Surrogate-model predictions

monoclinic zirconium oxide [P21/c, No. 14], substitutional Mo on the Zr site complexed with an O vacancy
functional: ML-predicted HSE06
pair binding energy (positive means attraction) for n-type limit, EF = Ec: 1.23 eV

alpha-quartz silicon dioxide, Si vacancy complexed with interstitial Fe
functional: ML-estimated HSE06
pair binding energy (positive means attraction) for (V_{Si}–Fe_{i})′ from V_{Si}′′ + Fe_{i}^{•}: 5.77 eV

monoclinic gallia, substitutional C on the O site complexed with interstitial Co
functional: ML-predicted HSE06
pair binding energy (positive means attraction) for (C_{O}–Co_{i})^{•••••} from C_{O}^{•••} + Co_{i}^{••}: -1.23 eV

monoclinic hafnium dioxide, substitutional Li on the Hf site complexed with substitutional P on the Hf site
functional: surrogate HSE06
pair binding energy (positive means attraction) for n-type limit, EF = Ec: -1.08 eV

tetragonal rutile stannic oxide, substitutional Li on the Sn site complexed with substitutional S on the O site
functional: ML-predicted HSE06
pair binding energy (positive means attraction) for (Li_{Sn}–S_{O})^{•••} from Li_{Sn}′ + S_{O}^{••••}: 6.43 eV

4H-carborundum [P63mc, No. 186], substitutional Pd on the Si site complexed with a Si vacancy
functional: ML-predicted HSE06
pair binding energy (positive means attraction) for (Pd_{Si}–V_{Si})′′′ from Pd_{Si}′′ + V_{Si}′: -0.12 eV

ordered Hf0.5Zr0.5O2 [Pc, No. 7], interstitial F complexed with interstitial Na, an ordered alloy
functional: estimated HSE06
pair binding energy (positive means attraction) for (F_{i}–Na_{i})^{•} from F_{i}^{×} + Na_{i}^{•}: 0.32 eV

diamond-cubic Ge [Fd-3m], Cr on Ge's site next to Sb on Ge's site
functional: estimated HSE06
pair binding energy (positive means attraction) for p-type limit, EF = Ev: 0.2 eV

hexagonal boron nitride, substitutional Al on the B site complexed with substitutional O on the N site
functional: surrogate HSE06
pair binding energy (positive means attraction) for neutral defects: 2.38 eV

theta-aluminium oxide [C2/m, No. 12], substitutional Ba on the Al site complexed with interstitial Fe
functional: ML-HSE06
pair binding energy (positive means attraction) for (Ba_{Al}–Fe_{i})^{•} from Ba_{Al}′ + Fe_{i}^{••}: 1.63 eV

A-type lanthanum(III) oxide, substitutional P on the La site complexed with substitutional Re on the La site
functional: surrogate HSE06
pair binding energy (positive means attraction) for (P_{La}–Re_{La})′′′′′ from P_{La}′′′ + Re_{La}′′: 0.52 eV

diamond cubic elemental silicon, substitutional N impurity complexed with interstitial Fe
functional: ML-estimated HSE06
pair binding energy (positive means attraction) for (N_{Si}–Fe_{i})^{•} from N_{Si}^{×} + Fe_{i}^{•}: 1.02 eV

wurtzite gallium(III) nitride, substitutional C on the Ga site complexed with substitutional Cl on the N site
functional: surrogate HSE06
pair binding energy (positive means attraction) for (C_{Ga}–Cl_{N})^{×} from C_{Ga}^{•} + Cl_{N}^{×} + e⁻: 2.25 eV

CuAu-I ordered In0.5Ga0.5As, substitutional Be on the In site complexed with substitutional Nb on the Ga site, an ordered alloy
functional: ML-estimated HSE06
pair binding energy (positive means attraction) for neutral defects: 0.6 eV

MgO (magnesia) [Fm-3m, No. 225], substitutional P on the O site complexed with substitutional Sc on the Mg site
functional: ML-HSE06
pair binding energy (positive means attraction) for (P_{O}–Sc_{Mg})^{••••} from P_{O}^{•••} + Sc_{Mg}^{•}: -1.16 eV

bixbyite indium sesquioxide [Ia-3, No. 206], substitutional Fe on the In site complexed with interstitial F
functional: ML-HSE06
pair binding energy (positive means attraction) for (Fe_{In}–F_{i})′ from Fe_{In}^{×} + F_{i}′: 0.02 eV